These notes report only estimates from a machine-learned model of what the named methods would give, not calculations or measurements. Some random noise has been added.

Question: For Si containing one B atom in an interstitial position attached to a dopant-vacancy complex of composition S4V, what is the sequential binding energy (energy with which the preformed neutral cluster holds one further neutral interstitial) in ML-HSE06? Answer: 1.8 eV.
When substitutional Cr paired with Nb at an interstitial site at nearest-neighbour distance in Si is treated with ML-HSE06, the neutral binding energy (referenced to the two isolated neutral defects, positive if pairing is favoured) is about 2.3 eV.
At the ML-HSE06 level, the pairwise binding energy for the nearest-neighbour configuration of substitutional Y and Cu on the Ge sublattice in germanium (remark: all defects neutral) is about 1.8 eV.
For reference, the ML-HSE06 neutral-state binding energy for a single Ga atom replacing Ge adjacent to Ag at an interstitial site in germanium is about 1.0 eV.
For substitutional Hf on the Si site as a nearest neighbour of La at a site normally held by Ge in SiGe (F-43m), we find the ML-HSE06 neutral binding energy (referenced to the two isolated neutral defects, positive if pairing is favoured) to be about 2.7 eV.
With the ML-HSE06 functional, the incremental binding energy (separate cluster and interstitial minus the combined complex, all neutral) for a single Mn interstitial attached to a dopant-vacancy complex of composition Mg3V in Si (Fd-3m) works out to 2.5 eV.
In the ML-HSE06 description of the Ta_Si substitutional defect with one Al atom in an interstitial position as its nearest neighbour in SiGe, ordered as zinc blende (the real alloy is random), the pairing energy (isolated neutral defects minus neutral pair, positive if bound) is about 1.63 eV.
Within the ML-HSE06 approximation, the capture energy (drop in energy on adding one neutral interstitial to the neutral cluster) for the complex formed when one Au atom in an interstitial position joins a cluster of three Ge substituted next to a vacancy in Si takes the value about 5.49 eV.
For the pairing energy (isolated neutral defects minus neutral pair, positive if bound) for Ni at an interstitial site next to Ca on the Si sublattice in SiGe, ordered as zinc blende (the real alloy is random), the ML-HSE06 value is 1.8 eV.
Using ML-HSE06, we find that the binding energy (energy released when two neutral defects form a neutral pair) for substitutional B on the Ge site with a single Sc interstitial as its nearest neighbour in SiGe, ordered as zinc blende (the real alloy is random) is about 1.46 eV.
The ML-HSE06 functional places the pairwise binding energy for a defect pair in germanium with substitutional Fe on the Ge site next to the Sn-on-Ge substitution (remark: all defects neutral) at about 0.0 eV.
